According to ML-r2SCAN+rVV10, Au1 Cu1 P2 Sr2 (P-6m2) has a universal anisotropy factor A<sub>U</sub> of 0.220.
According to ML-r2SCAN meta-GGA, Mg2Ir6Si (Fm-3m) has a universal anisotropy factor A<sub>U</sub> of 0.39.
According to ML-r2SCAN meta-GGA, Cr5 O1 Sn3 (P6<sub>3</sub>/mcm) has a universal anisotropy factor A<sub>U</sub> of 0.196.
At the ML-r2SCAN meta-GGA level, Bi1 Cr1 O1 Ti1 (R3m) shows a universal anisotropy factor A<sub>U</sub> of 3.2.
According to ML-r2SCAN meta-GGA, F1 Mg5 Ru3 Sc3 Y2 (Immm) has a universal anisotropy factor A<sub>U</sub> of 0.93.
According to ML-r2SCAN meta-GGA, CaLu2O4 (Pnma) has a universal anisotropy factor A<sub>U</sub> of 0.40.
At the ML-r2SCAN meta-GGA level, Au2 Ba3 Sn4 (C2/m) shows a universal anisotropy factor A<sub>U</sub> of 0.39.
According to ML-r2SCAN meta-GGA, AuCoTeO6 (P-31c) has a universal anisotropy factor A<sub>U</sub> of 0.91.
At the ML-r2SCAN meta-GGA level, Al4 Ge6 La18 Si7 Zr16 (P-42m) shows a universal anisotropy factor A<sub>U</sub> of 0.31.
According to ML-r2SCAN meta-GGA, Al2 Ir2 Mg1 Ni1 Zr3 (Amm2) has a universal anisotropy factor A<sub>U</sub> of 1.78.
According to ML-r2SCAN meta-GGA, Ca1 Co2 P2 (I4/mmm) has a universal anisotropy factor A<sub>U</sub> of 0.61.
According to ML-r2SCAN+rVV10, Ba1 Ge3 S6 (P2<sub>1</sub>/m) has a universal anisotropy factor A<sub>U</sub> of 1.47.
At the ML-r2SCAN+rVV10 level, Ba4 O1 P1 Sb1 (I4mm) shows a universal anisotropy factor A<sub>U</sub> of 0.147.
According to ML-r2SCAN meta-GGA, Sr2AgAuGa4 (Amm2) has a universal anisotropy factor A<sub>U</sub> of 0.79.
According to ML-r2SCAN meta-GGA, Ga13 Pt1 Rh2 Sc5 (Pmmm) has a universal anisotropy factor A<sub>U</sub> of 0.242.
According to ML-r2SCAN+U, Ca3 Pb1 S9 Te3 V4 (Pm) has a universal anisotropy factor A<sub>U</sub> of 1.19.
At the ML-r2SCAN+U level, Al11 B16 Cu1 (P2/m) shows a universal anisotropy factor A<sub>U</sub> of 1.32.
According to ML-r2SCAN+rVV10, Al3 As5 Cd1 Pb1 (P1) has a universal anisotropy factor A<sub>U</sub> of 0.48.
According to ML-r2SCAN meta-GGA, Ag1 In1 Ir2 Pt2 Zr2 (P-4m2) has a universal anisotropy factor A<sub>U</sub> of 3.5.
At the ML-r2SCAN+rVV10 level, Ge1 Ir1 Se3 (P-31m) shows a universal anisotropy factor A<sub>U</sub> of 6.1.
According to ML-r2SCAN meta-GGA, Ag2 Au2 Cr1 Mo3 (R-3m) has a universal anisotropy factor A<sub>U</sub> of 1.59.
At the ML-r2SCAN+rVV10 level, N2 Se2 Te1 (C2/m) shows a universal anisotropy factor A<sub>U</sub> of 7.1.
According to ML-r2SCAN meta-GGA, Al4 Dy1 P12 (Im-3) has a universal anisotropy factor A<sub>U</sub> of 0.237.
At the ML-r2SCAN meta-GGA level, La9 Mn2 S6 Se3 V1 (I-4m2) shows a universal anisotropy factor A<sub>U</sub> of 0.62.
At the ML-r2SCAN meta-GGA level, Al12 La4 Pt1 (P-6m2) shows a universal anisotropy factor A<sub>U</sub> of 0.135.
At the ML-r2SCAN meta-GGA level, Au2 Hf1 Rh1 (P4/nmm) shows a universal anisotropy factor A<sub>U</sub> of 1.16.
At the ML-r2SCAN meta-GGA level, Ga1 Li1 Nb2 Sn2 (I-42d) shows a universal anisotropy factor A<sub>U</sub> of 0.139.
At the ML-r2SCAN meta-GGA level, Ag2 Pd1 Pt1 Ru1 Sr1 (P4/nmm) shows a universal anisotropy factor A<sub>U</sub> of 0.75.
According to ML-r2SCAN meta-GGA, B12 Sc5 Ta2 (P2/m) has a universal anisotropy factor A<sub>U</sub> of 0.121.
According to ML-r2SCAN meta-GGA, Ba2 Sc1 Se1 (Pnma) has a universal anisotropy factor A<sub>U</sub> of 0.47.
At the ML-r2SCAN meta-GGA level, Ti3 W1 (Fm-3m) shows a universal anisotropy factor A<sub>U</sub> of 1.24.
At the ML-r2SCAN+rVV10 level, Bi16 S1 Sc7 Sn7 Zr1 (P2/m) shows a universal anisotropy factor A<sub>U</sub> of 1.05.